Estimated by a model fitted to DFT

β-Ga2O3, first-neighbour pair formed by W substituting for Ga and substitutional Al on the Ga site
functional: surrogate HSE06
remark: shallow levels aren't counted
(+2/+1) level measured from the valence band maximum: 2.4 eV

hafnon (HfSiO4), Fe at a site normally held by Si next to the Al-on-Hf substitution
functional: ML-predicted HSE06
remark: shallow levels aren't counted
-1/-2 thermodynamic level (from VBM): 2.25 eV

3C-SiC (F-43m), Zn on the C sublattice adjacent to Y on the Si sublattice
functional: surrogate HSE06
remark: shallow levels aren't counted
+2/+1 level relative to the VBM: 0.32 eV

polar orthorhombic HfO2, B replacing a Hf atom paired with W at a Hf site
functional: surrogate HSE06
remark: shallow levels aren't counted
-6/-7 level relative to the VBM: 5.95 eV

cubic CaF2, sulfur in place of one fluorine atom paired with a lithium interstitial
functional: ML-predicted HSE06
remark: shallow levels aren't counted
E(+2/+1) − E_VBM: 3.26 eV

zinc-blende GaAs, Cl_As-O_As complex
functional: ML-estimated HSE06
remark: shallow levels aren't counted
ε(+1/0) above the valence band maximum: 1.27 eV

InGaZnO4 (P2/m), Sn substituting for Zn and an empty In lattice site on neighbouring sites, an ordered alloy
functional: ML-predicted HSE06
remark: shallow levels aren't counted
ε(+2/0) above the valence band maximum: 0.77 eV

θ-Al2O3 (C2/m), H interstitial and Sr occupying one Al site side by side
functional: estimated HSE06
remark: shallow levels aren't counted
transition level above valence band (0/-2): 5.02 eV